A fitted model's guesses for possibly hypothetical materials.

Within ML-DFT-r2SCAN, a (11-22) slab of Zr10Ga6C in P-31m, #162 is found to have an E_vac − E_F of 3.68 eV.
Within ML-DFT-r2SCAN, a (110) slab of ordered MnSb0.5As0.5Pd2 in Fm-3m, #225 is found to have an E_vac − E_F of 4.49 eV.